Machine-learning estimates, not calculations

Within surrogate HSE06, Nb in place of one Hf atom paired with W on the Hf site in monoclinic HfO2 (remark: shallow levels aren't counted) is found to have a +1/0 charge-state transition energy above the VBM of 3.75 eV.